Surrogate-model predictions

* MgInGaTe₄ (110) (I4̄, #82), from the bulk band edges: ML-r2SCAN+rVV10 ionisation energy 5.71 eV
* BiLaSc₂O₆ (201) (C2/c, #15), from the bulk band edges: ML-HSE ionisation energy 5.67 eV
* Mn2TiO6 (P-31m), (0001) surface, from the bulk band edges: ML-r²SCAN ionisation energy 8.58 eV
* Ti₂O(SbO₄)₂ (100) (Cmce, #64), from the bulk band edges: ML-HSE ionisation energy 8.61 eV
* CrSi(PO₄)₂ (010) (P2₁/m, #11), from the bulk band edges: ML-HSE ionisation energy 6.97 eV
* K2CdCl4·H2O (Pbam), (010) surface, from the bulk band edges: ML-HSE ionisation energy 7.03 eV
* johannsenite (CaMnSi₂O₆), (101̄) surface, from the bulk band edges: ML-HSE ionisation energy 6.42 eV
* La₉GaBi₃TeS₁₈ (023̄) (P1̄, #2), from the bulk band edges: ML-HSE ionisation energy 4.87 eV
* CaZn₁₅Si₈O₃₂ (11̄0) (P1, #1), from the bulk band edges: ML-HSE ionisation energy 8.00 eV
* SrTiSiO₅ (010) (C2/c, #15), from the bulk band edges: ML-r²SCAN ionisation energy 7.26 eV
* NiV₂F₁₂ (101̄) (P2₁, #4), from the bulk band edges: ML-r2SCAN+U ionisation energy 10.11 eV
* FrSrTiMoF10 (P21/m), (001) surface, from the bulk band edges: ML-r2SCAN+U ionisation energy 5.53 eV
* C₁₅H₁₃Br₂CoN₅S (12̄0) (P1̄, #2), from the bulk band edges: ML-HSE ionisation energy 6.33 eV
* Na₃MgAl₃Si₅B₁₂ (213̄0) (P6₃mc, #186), from the bulk band edges: ML-HSE ionisation energy 4.32 eV
* K₂NaCo(NO₂)₆ (331) (Fm3̄, #202), from the bulk band edges: ML-r2SCAN+U ionisation energy 6.36 eV
* Bi₂CrPaO₆ (101̄) (P1, #1), from the bulk band edges: ML-r²SCAN ionisation energy 4.03 eV
* SrLaAgSe₃ (010) (Cmcm, #63), from the bulk band edges: ML-r2SCAN+rVV10 ionisation energy 3.88 eV
* Ge₂Si (110) (Imma, #74), from the bulk band edges: ML-HSE ionisation energy 4.99 eV
* Y₆Pt₄O₁₇ (001) (P2/c, #13), from the bulk band edges: ML-HSE ionisation energy 5.64 eV
* BaAlO₂F (001) (P1̄, #2), from the bulk band edges: ML-r2SCAN+rVV10 ionisation energy 5.88 eV
* cesium magnesium phosphate (001) (Pnma, #62), from the bulk band edges: ML-HSE ionisation energy 6.71 eV
* Rb₅Se₂I (001) (I4/mcm, #140), from the bulk band edges: ML-HSE ionisation energy 3.81 eV
* RbLuS2 (R-3m), (10-14) surface, from the bulk band edges: ML-HSE ionisation energy 5.09 eV
* As₂OS₂ (001) (P4/nmm, #129), from the bulk band edges: ML-r²SCAN ionisation energy 5.02 eV